To the reader: each result here is what a machine-learned model estimates the named functional would give, not a calculation or measurement. Some random noise has been added.

Estimated HSE06 predicts the association energy for neutral pair from neutral constituents (positive means attraction) for the Sb-H pair (Sb_S–Hᵢ) in zincblende ZnS to be 3.29 eV.
This section concerns tellurium-site bromine next to palladium at an interstitial site in zinc-blende CdTe, whose E_bind (neutral pair from neutral constituents, isolated defects minus complex) in estimated HSE06 is 0.5 eV.
Within the estimated HSE06 approximation, the Eb (energy cost of separating the pair) for neutral pair from neutral constituents for Ge on Ce's site next to Ru on Ce's site in ceria (CeO2) (Fm-3m) takes the value about 0.17 eV.
Property: association energy for neutral defects (positive = bound); system: a pair made of Ga substituting for B and Si substituting for B (Ga(B)–Si(B)) in c-BN; estimated HSE06 value: about 0.8 eV.
